Surrogate-model predictions

When As on C's site next to F on Si's site in 3C-SiC (F-43m) is calculated with surrogate HSE06 (remark: shallow levels aren't counted), the trap level Et − Ev (+1/0) is 1.35 eV.
We ran ML-predicted HSE06 on the Be_C-Sc_C complex in cubic diamond (C) and found that its pair binding energy (energy cost of separating the pair) for (Be_C–Sc_C)′ formed from Be_C′ + Sc_C× is 4.17 eV.